Estimated by a model fitted to DFT

According to estimated HSE06 hybrid DFT, bromine substituting for oxygen paired with arsenic substituting for magnesium in magnesia (remark: shallow levels aren't counted) has a (+3/+2) triple donor level below the conduction band of 4.55 eV.

At the surrogate r2SCAN meta-GGA level, Te migration by the interstitial mechanism in GaAs [F-43m] (zinc-blende, charge -2) shows a migration barrier of 1.05 eV.

At the ML-predicted r2SCAN meta-GGA level, migration of the platinum interstitial in hexagonal lanthanum(III) oxide [P-3m1] (charge state +1) shows a migration barrier of 1.08 eV.

At the ML-HSE06 hybrid DFT level, titanium substituting for indium paired with scandium substituting for indium in bixbyite indium sesquioxide (remark: shallow levels aren't counted) shows a (+2/+1) double donor level above the valence band of 0.15 eV.

According to ML-estimated HSE06 hybrid DFT, Be on Si's site next to Na on Hf's site in HfSiO4 [I41/amd] (remark: shallow levels aren't counted) has a (+2/+1) double donor level above the valence band of 0.02 eV.

According to ML-predicted HSE06 hybrid DFT, beryllium in an interstitial position paired with scandium substituting for aluminum in aluminum nitride has a binding energy Eb (isolated defects minus complex) for Fermi energy at mid-gap of 0.36 eV.

According to estimated HSE06 hybrid DFT, chlorine in an interstitial position paired with manganese substituting for gallium in gallium(III) nitride (remark: shallow levels aren't counted) has a (+2/+1) double donor level above the valence band of 0.26 eV.

According to surrogate HSE06 hybrid DFT, cobalt in an interstitial position paired with zinc substituting for zirconium in ordered Hf0.5Zr0.5O2 [Pc] (alloy with ordered site occupancy) (remark: shallow levels aren't counted) has a (0/-1) acceptor level above the valence band of 3.29 eV.

At the surrogate HSE06 hybrid DFT level, Fe on Si's site next to Pt on C's site in 4H-SiC [P63mc] shows a binding energy Eb (isolated defects minus complex) for Fe_Si (q = 0) + Pt_C (q = +1) → (Fe_Si–Pt_C) (q = +1) of 2.01 eV.

According to estimated HSE06 hybrid DFT, copper in an interstitial position paired with copper in an interstitial position in α-aluminium oxide [R-3c] (remark: shallow levels aren't counted) has a (0/-2) transition level below the conduction band of 0.37 eV.

At the surrogate HSE06 hybrid DFT level, indium substituting for zirconium paired with beryllium substituting for zirconium in monoclinic zirconium oxide shows a binding energy Eb (isolated defects minus complex) for Be_Zr (q = +1) + In_Zr (q = -1) → (Be_Zr–In_Zr) (q = 0) of 1.02 eV.

According to ML-estimated HSE06 hybrid DFT, substitutional zinc paired with substitutional molybdenum in silicon has a binding energy Eb (isolated defects minus complex) for Mo_Si (q = +1) + Zn_Si (q = -1) → (Mo_Si–Zn_Si) (q = 0) of 2.17 eV.